Within ML-r²SCAN+rVV10, K3I2Br [P-3m1] is found to have a rigidity modulus of 7.4 GPa.
a stack of two HfTe3 monolayers was studied in ML-r²SCAN+rVV10 (remark: this method failed a lab check), where its work of separation W_sep equals 0.381 J/m^2.
Within ML-r²SCAN+rVV10 with HSE06 band edges, N on the S site (N_{S}) in In2CdGeS4 [I-42m] (at the chemical potential limit most favorable to the defect) (remark: further charges may be stable) is found to have a formation energy with the Fermi level at midgap of 2.01 eV.
the (010) Sb7RhI4O20 surface [Imm2] (from the bulk band edges) was studied in ML-r²SCAN+U, where its IP equals 5.67 eV.
Within ML-DFT (PBEsol), the (010) surface of Na2VP [Cmcm] is found to have an E_surf of 0.25 J/m^2.
a-W0.51B0.42K0.07O2.19 was studied in ML-r²SCAN+rVV10 (remark: a learned potential made the glass), where its energy of formation equals -2.33 eV/atom.
Within ML-r2SCAN meta-GGA, Co2VAl [C2] is found to have a formation energy per atom of -0.36 eV/atom.
Within ML-r2SCAN meta-GGA, C2NiPd [P4/nmm] is found to have a plasma frequency of 3.50 eV.
Nb on the Cu site (Nb_{Cu}) in Cu6Sr5O8 [Im-3m] was studied in ML-r²SCAN with HSE06 band edges (remark: further charges may be stable), where its charge-state transition level (0/−) referenced to the VBM equals 2.69 eV.
Within ML-r²SCAN+rVV10, the (130) SiOCl4 surface [I4] is found to have an IP of 7.85 eV.
Within ML-r²SCAN+rVV10, Fm-3m RbBr(100) on Fd-3m Si(100), fit 2 (remark: this method failed a lab check) is found to have a W_sep of 0.31 J/m^2.
Within ML-r2SCAN meta-GGA, La2ThRu6 [C2/c] is found to have a formation energy per atom of -0.19 eV/atom.
Within ML-r²SCAN+rVV10 with HSE06 band edges, ε-GaSe(0001) on top of trigonal SiO2(01-11) is found to have a valence band step from SiO2 to GaSe of 3.77 eV.
A neutral missing N atom (v_{N}) in Nb10Si9BN20 [I-4] (N-rich growth conditions) was studied in ML-r2SCAN meta-GGA, where its formation enthalpy equals 1.93 eV.
N on the S site (N_{S}) in NiAgSbS3 [P2_12_12_1] (at the chemical potential limit most favorable to the defect) was studied in ML-r²SCAN with HSE06 band edges (remark: further charges may be stable), where its formation energy with the Fermi level at midgap equals 2.88 eV.
Within ML-r2SCAN meta-GGA, the (210) surface of CaMnO(SeO3) [Pnma] is found to have a DFT-r2SCAN CO adsorption energy of -0.42 eV.